Estimates, from a fitted model

For each compound: ML-estimated heat conductivity [W/(m K)]; ML-estimated highest zone-centre phonon frequency [cm⁻¹]; ML-estimated volume per atom [Å³ per atom]; ML-estimated formation enthalpy [eV atom⁻¹]; ML-estimated Debye θ [K]
PbCoIn5 is 23 194 23.3 -0.06 180
SnSb2Cd is 3.4 190 33.9 -0.05 200
Cd2CuSb is 29 154 21.0 -0.04 180
LiScMn2F8 is 2.1 574 12.42 -3.4 420
Cu0.44Na0.11Rb0.4InTe2 is 0.59 205 33.6 -0.56 150
Al2GeTe is 14 386 26.4 -0.32 300
Ag3SeCl is 0.32 229 21.7 -0.30 150
Sr3Ta2ZnO9 is 2.3 843 12.89 -3.1 360
Sn2SiAs3 is 18 268 22.5 -0.12 240
NaCuGaF6 is 2.8 634 12.06 -2.6 390
Tl4FeBr6 (No. 167) is 0.38 168 32.1 -0.9 110
Ca2.88Fe0.072Ga0.018Mn0.03Al2Si3O12 is 6.8 993 10.39 -3.4 810
Rb2Tm2Se5S is 1.0 318 28.8 -1.6 180
Ca2.958Mn0.003Fe0.0931Ga0.0059Sb1.94Si3O12 is 2.3 992 13.52 -2.9 460
AgI0.94Cl0.06O4 (No. 88) is 1.4 820 14.48 -0.17 190
MnPO3 is 3.7 1107 11.83 -2.4 470